GeTi7O16 (P3121), neutral Ge vacancy, Ge-rich by ML-r²SCAN -> defect formation enthalpy ΔHf 8.8 eV
Cs2TeSe3 (No. 14), neutral missing Se atom, Se-rich chemical potentials by ML-r²SCAN -> defect formation enthalpy ΔHf 0.9 eV
GeV4O12 (No. 5), neutral missing vanadium atom, V-rich chemical potentials by ML-r²SCAN -> defect formation enthalpy ΔHf 10.9 eV
BSe2 (boron diselenide) (No. 62), neutral missing B atom, B-rich chemical potentials by ML-r²SCAN+rVV10 -> defect formation enthalpy ΔHf 1.6 eV
GdSiBO5 (No. 144), neutral missing O atom, O-rich chemical potentials by ML-r²SCAN -> defect formation enthalpy ΔHf 5.7 eV
NbV4Zn4O14 (No. 38), neutral missing vanadium atom, V-rich chemical potentials by ML-r²SCAN -> defect formation enthalpy ΔHf 5.0 eV
LuZr2ScSb2C2 (No. 1), neutral missing Sb atom, Sb-rich chemical potentials by ML-r²SCAN -> defect formation enthalpy ΔHf 2.7 eV
Zr2GeN (No. 194), neutral missing N atom, N-rich chemical potentials by ML-r²SCAN -> defect formation enthalpy ΔHf 4.1 eV
MgIn(BO3)F2 (No. 176), neutral missing F atom, F-rich chemical potentials by ML-r²SCAN -> defect formation enthalpy ΔHf 5.7 eV
BaCr2Te4 (No. 59), neutral missing Cr atom, Cr-rich chemical potentials by ML-r²SCAN -> defect formation enthalpy ΔHf 2.3 eV
LiHgUCl6 (No. 149), neutral missing U atom, U-rich chemical potentials by ML-r²SCAN+rVV10 -> defect formation enthalpy ΔHf 8.9 eV
BiGeTe3 (No. 148), neutral missing Te atom, Te-rich chemical potentials by ML-r²SCAN+D4 -> defect formation enthalpy ΔHf 1.4 eV